Machine-learning estimates (not simulated directly).

## tetragonal Ta2Pd9Sn (space group No. 123), pair of Pd_Sn and Sn_Pd antisite defects, charge: 0
ML-r²SCAN results
energy to exchange two nearby atoms: 0.62 eV

## Ti3SiC2 (space group P63/mmc), Si and Ti on each other's sites, charge: 0
ML-r²SCAN results
energy to exchange two nearby atoms: 3.72 eV

## hexagonal WOS (space group No. 187), pair of S_O and O_S antisite defects, charge: 0
ML-r2SCAN+rVV10 results
energy to exchange two nearby atoms: 1.47 eV

## GdAgSe2 (space group R-3m), Ag and Gd on each other's sites, charge: 0
ML-r²SCAN results
energy to exchange two nearby atoms: 1.10 eV

## orthorhombic SrFe2Ni2As4 (space group No. 51), pair of As_Ni and Ni_As antisite defects, charge: 0
ML-r²SCAN results
energy to exchange two nearby atoms: 2.09 eV

## cubic YCo3Sb4 (space group No. 215), pair of Co_Y and Y_Co antisite defects, charge: 0
ML-r2SCAN+rVV10 results
energy to exchange two nearby atoms: 2.69 eV

## tetragonal K6Na3PO7 (space group No. 87), pair of O_P and P_O antisite defects, charge: 0
ML-r²SCAN results
energy to exchange two nearby atoms: 8.55 eV

## monoclinic CaAgScS3 (space group No. 11), pair of Ca_Sc and Sc_Ca antisite defects, charge: 0
ML-r²SCAN results
energy to exchange two nearby atoms: 0.91 eV

## tetragonal Al2SbAs (space group No. 122), pair of As_Sb and Sb_As antisite defects, charge: 0
ML-r2SCAN+rVV10 results
energy to exchange two nearby atoms: 0.01 eV

## monoclinic YIr3P2 (space group No. 12), pair of Ir_P and P_Ir antisite defects, charge: 0
ML-r²SCAN results
energy to exchange two nearby atoms: 3.03 eV

## double perovskite Sr2NiIrO6 (space group No. 14), pair of Ir_Ni and Ni_Ir antisite defects, charge: 0
ML-r2SCAN+U results
energy to exchange two nearby atoms: 2.76 eV

## Sr3Ca2Si2N6 (space group C2/c), Sr and Ca on each other's sites, charge: 0
ML-r²SCAN results
energy to exchange two nearby atoms: 0.49 eV

## Ru2CrBi (space group Fm-3m), Cr and Bi on each other's sites, charge: 0
ML-r²SCAN results
energy to exchange two nearby atoms: 1.05 eV

## hexagonal Sr3YbIn6Cu15Pt2 (space group No. 187), pair of In_Cu and Cu_In antisite defects, charge: 0
ML-r²SCAN results
energy to exchange two nearby atoms: 0.33 eV

## cubic NdRe4Te12 (space group No. 204), pair of Nd_Te and Te_Nd antisite defects, charge: 0
ML-r²SCAN results
energy to exchange two nearby atoms: 2.77 eV

## orthorhombic Sr6CaTi4SO18 (space group No. 36), pair of Sr_Ti and Ti_Sr antisite defects, charge: 0
ML-r²SCAN results
energy to exchange two nearby atoms: 3.44 eV